Neural-network predictions for real and hypothetical materials (not first-principles results).

Pb (111) on a SiO2 (110) (rutile type) substrate by ML-r2SCAN+rVV10 (remark: this method failed a lab check) → work of interfacial separation per unit area 0.45 J m-2